Surrogate-model predictions

Pm-3m CsCl(110) on Pnnm FeAs2(010); ML-estimated r2SCAN+rVV10; separation work: 0.23 J m⁻²